Approximate values from a learned model (not simulated directly).

Formula	Symmetry	Case	Theory	Remark	Result
NaTmS2(10-11)	R-3m, no. 166	from the bulk band edges	ML-r²SCAN+rVV10	4f levels left out	IP 5.39 eV
SmRu2Ge2	P2	-	ML-DFT-r2SCAN	-	formation energy -0.66 eV per atom
Mg2TaNb2O8	P-1, no. 2	-	ML-DFT-HSE06	-	ε∞ 6.00
KLu2CuSe4	Cmcm, no. 63	-	ML-r²SCAN and r²SCAN+rVV10	-	εs 14.0
SrBiVO5(03-1)	P-1, no. 2	-	ML-DFT-r2SCAN	-	surface energy σ 0.52 J/m2
zinc in aluminum at 800 K	-	-	ML-DFT-r2SCAN	-	free energy of solute segregation to grain boundaries -0.16 eV
PtBr2F2	P2_1/c, no. 14	-	ML-r²SCAN+rVV10	-	predicted bandgap energy 1.27 eV
Sr2Cd6In	Cmcm	-	ML-DFT-r2SCAN	-	plasma frequency 3.91 eV